Surrogate-model predictions

* Rh(111) on YVO4(110): ML-predicted r2SCAN+rVV10 (remark: this method failed a lab check: a work of adhesion's change between two substrates) reversible work per unit area to separate the interface into two free surfaces 1.01 J m⁻²
* tetragonal WSi2(001) covered by cubic MgCu2(100): ML-predicted r2SCAN+rVV10 work per unit area to separate the interface into two free surfaces 2.97 J m⁻²
* orthorhombic Te2SO7(110) covered by cubic V3Si(100): ML-predicted r2SCAN+rVV10 (remark: this method failed a lab check: work of separation) work per unit area to separate the interface into two free surfaces 2.37 J m⁻²
* rhombohedral MoS2(0001) covered by orthorhombic Mg2PN3(100): ML-predicted r2SCAN+rVV10 work per unit area to separate the interface into two free surfaces 0.48 J m⁻²